Properties predicted by machine learning (not simulated directly).

Crystal, Space group, Case, Method, Remark, Result
CoAl(110) on top of YTaO₄(010), -, -, ML-r²SCAN+rVV10, this method failed a lab check, work of separation 0.8 J/m²
junction between Sr₀.₅Pb₀.₅Zr₀.₇₅Hf₀.₂₅O₃ and LaScO₃ grown on KNbO₃(001), -, -, an ML model of a dielectric-dependent hybrid+SOC, this method failed a lab check, electron barrier from the first layer into the second 1.5 eV
amorphous Al47Ta36Si17 oxide, -, -, ML-r²SCAN, a learned potential made the glass, formation energy -3.0 eV/atom
magnesium metagermanate, Cmcm, substitutional Al on the Mg site (Al_Mg), ML-r²SCAN with HSE06 band edges, further charges may be stable, transition level above valence band (+1/0) 4.7 eV